Values estimated by a neural network.

Li4Al3GaCu4F24 (No. 38), 300 K by ML-r²SCAN => isotope-pure lattice thermal conductivity (LTC) 2.23 W m⁻¹ K⁻¹
NbMoGe4 (No. 12) by ML-r²SCAN => formation enthalpy -0.17 eV/atom
Ag4CdGe2S7 (Cc), interstitial Li by an ML model of the study of a defect (r2SCAN, against HSE06's band edges, with one trapped carrier's self-interaction removed) (remark: further charges may be stable) => defect formation enthalpy at mid-gap E_F under the growth conditions most favourable to the defect 0.58 eV
amorphous Si19As12Se69 by ML-HSE (remark: a learned potential made the glass) => estimated band gap (tail states excluded) 2.62 eV
glassy HfO2-Al2O3-Ta2O5 (molar ratio 63.9:19:17) by ML-r2SCAN+rVV10 (remark: a learned potential made the glass) => ΔE_f -3.41 eV/atom
Sn3Pb/a-ZrO2 by ML-r²SCAN (remark: a learned potential made the glass) => work per unit area to separate the interface without relaxation 0.37 J/m^2
BaAl5I18 (P-1) by ML-r2SCAN0 => estimated band gap 3.41 eV
K0.5Na0.5SbO3/LaAl0.25In0.75O3 on KTa0.25Sb0.75O3(001) by an ML model of a dielectric-dependent hybrid+SOC (remark: this method failed a lab check) => barrier height for holes going from K0.5Na0.5SbO3 to LaAl0.25In0.75O3 -0.77 eV
amorphous SiO2/HfO2 with a mixed-oxide dipole layer (75% C, 25% V) by ML-r²SCAN (remark: a learned potential made the glass; this method failed a lab check; the HfO2 is largely crystalline) => gate threshold voltage shift -0.446 V
glassy Hf0.98Sc0.02O1.06N0.62 by ML-r2SCAN+rVV10 (remark: a learned potential made the glass) => Young's modulus of elasticity 165 GPa
Mg2IrCu (P4/mmm), (001) surface by ML-r²SCAN => work function Φ 3.83 eV
NaYS2(0001) contacted by CuS(0001), fit 2 by ML-r2SCAN+rVV10 with HSE06 band edges (remark: this method failed a lab check) => n-type SBH 1.37 eV
amorphous Ti80Sr20 oxynitride with 44% N by ML-r2SCAN+rVV10 (remark: a learned potential made the glass) => mass per unit volume 4.19 g/cc
KAlH4P4O14 (P-1), (010) surface, from the bulk band edges by ML-HSE => E_vac − E_VBM 8.26 eV
Ta8Cu (No. 139) by ML-r2SCAN+rVV10 => estimated band gap 0.00 eV
Sn (tin) (No. 227), silicon dissolved at low concentration by ML-r²SCAN => heat of solution with respect to the pure elemental solute 0.75 eV